ML estimates for real and hypothetical materials (not first-principles results).

Compound, Method, Work per unit area to rigidly separate the interface [J/m2]
monolayer TiS3 in contact with Bi(0001), ML-r²SCAN+rVV10, 0.35
monolayer WSSe (S side down) in contact with Sb(01-12), ML-r²SCAN+rVV10, 0.35
monolayer MoSSe (Se side down) in contact with Sn(101), ML-r²SCAN+rVV10, 0.39
monolayer ZrNCl on Tl(10-10), ML-r²SCAN+rVV10, 0.32
monolayer α-In2Se3 (octahedral In down) in contact with TiC(100), ML-r²SCAN+rVV10, 0.57
monolayer SnSe on graphite, ML-r²SCAN+rVV10, 0.35
monolayer α-In2Se3 (tetrahedral In down) in contact with Os(0001), ML-r²SCAN+rVV10, 2.60
monolayer MoSSe (Se side down) in contact with HfN(100), ML-r²SCAN+rVV10, 1.19
monolayer WSi2N4 on TaN(100), ML-r²SCAN+rVV10, 0.76
monolayer antimonene in contact with CuZn(110), ML-r²SCAN+rVV10, 0.89
monolayer SnSe in contact with As(0001), ML-r²SCAN+rVV10, 0.37
monolayer BiOBr on 1T-TaSe2, ML-r²SCAN+rVV10, 0.23
monolayer HfSe2 in contact with Mo(100), ML-r²SCAN+rVV10, 2.05
monolayer GeS on Ti2CCl2, ML-r²SCAN+rVV10, 0.25
monolayer GeSe in contact with Ir(100), ML-r²SCAN+rVV10, 3.39
monolayer SnSe in contact with Os(0001), ML-r²SCAN+rVV10, 2.51
monolayer SnSe in contact with PdBi2, ML-r²SCAN+rVV10, 0.46
monolayer MoSe2 on TiSe2, ML-r²SCAN+rVV10, 0.28
monolayer h-BN in contact with 1T-TaS2, ML-r²SCAN+rVV10, 0.28
monolayer ZrS3 on W(110), ML-r²SCAN+rVV10, 4.91
monolayer PtSe2 in contact with TiN(110), ML-r²SCAN+rVV10, 1.72
monolayer SnS2 in contact with TaS2, ML-r²SCAN+rVV10, 0.24
monolayer SnS2 in contact with V(110), ML-r²SCAN+rVV10, 8.31
monolayer Sb2Te3 on TaN(100), ML-r²SCAN+rVV10, 1.86
monolayer Bi2Te3 in contact with Td-WTe2, ML-r²SCAN+rVV10, 0.25
monolayer antimonene in contact with ZrSiS, ML-r²SCAN+rVV10, 0.29
monolayer arsenene in contact with VTe2, ML-r²SCAN+rVV10, 0.26
monolayer GaS in contact with Pb(111), ML-r²SCAN+rVV10, 0.30
monolayer PtSe2 on Pd(111), ML-r²SCAN+rVV10, 1.69
monolayer PbI2 in contact with CoSi2(110), ML-r²SCAN+rVV10, 0.24
monolayer WSSe (Se side down) in contact with Mo(110), ML-r²SCAN+rVV10, 1.35
monolayer GeS in contact with AuAl2(111), ML-r²SCAN+rVV10, 1.24